Estimated by a model fitted to DFT

We ran ML-HSE06 on Sc occupying one Ga site immediately neighbouring one Cl atom in an interstitial position in wurtzite GaN and found that its complex binding energy with E_F at mid-gap is 0.45 eV. When a Mg_Ti substitution paired with a F_i interstitial in rutile TiO2 (space group P42/mnm) is calculated with ML-predicted HSE06, the binding energy of the pair in charge state -2 is 0.27 eV. When the Cd-on-Hf substitution and the F_O substitutional defect side by side in hafnon, HfSiO4 is calculated with ML-estimated HSE06, the pair binding energy at total charge -1 is 1.33 eV. When the Fe_Al-Te_N pair in w-AlN is calculated with ML-HSE06, the binding energy (positive if they attract) (Fe_Al(-1) + Te_N(+1) → Fe_Al–Te_N(0)) is 1.39 eV.